Surrogate-model predictions

crystal  space group  system  theory  result
GaAs  -  Hf_int in charge state +3, zinc-blende  ML-r2SCAN  migration barrier 1.86 eV
SiC  F-43m  Cl_int in charge state +3, 3C  ML-r2SCAN  energy barrier for diffusion (excluding formation) 2.69 eV
TiO2  P42/mnm  vacancy-mediated calcium diffusion, rutile, on Ti's site, paired with a vacancy of Ti, charge -6  ML-estimated r2SCAN  energy barrier for diffusion (excluding formation) 1.9 eV
orthorhombic YF3  -  diffusing Be interstitials, q = +2  surrogate r2SCAN  migration energy 0.97 eV